Estimated by a model fitted to DFT

Calculations on LaP(100) (Fm-3m) grown on ZrO2(111) (Fm-3m) with ML-predicted r2SCAN+rVV10 yield an interface separation energy of 0.73 J/m².
With ML-predicted r2SCAN+rVV10, we obtain for SrCaSi(100) (Pnma) grown on MgO(100) (Fm-3m) an interface separation energy of 0.39 J/m².
With ML-predicted r2SCAN+rVV10, we obtain for Na(110) on O-ended PtCoO2(0001) (delafossite structure) (remark: this method has passed no lab check, and failed one on pairs that react) a work of interfacial separation per unit area of 3.35 J/m².
With ML-predicted r2SCAN+rVV10, we obtain for Fm-3m CaF2(110) on Fm-3m Li2S(110) an interface separation energy of 1.05 J/m².
Calculations on FeNi(001) (P4/mmm) grown on TiC(100) (Fm-3m) with ML-predicted r2SCAN+rVV10 yield an interface separation energy of 3.58 J/m².
With ML-predicted r2SCAN+rVV10, we obtain for CoAl(111) (Pm-3m) grown on TaAs(103) (I4_1md) an interface separation energy of 3.46 J/m².
Calculations on Zr2Se(100) (Pnnm) grown on Ni2Ge(100) (Pnma) with ML-predicted r2SCAN+rVV10 yield an interface separation energy of 2.09 J/m².
With ML-predicted r2SCAN+rVV10, we obtain for Re(0001) deposited on CaMoO4(112) (remark: this method failed a lab check: a work of adhesion's change between two substrates) a work of interfacial separation per unit area of 1.03 J/m².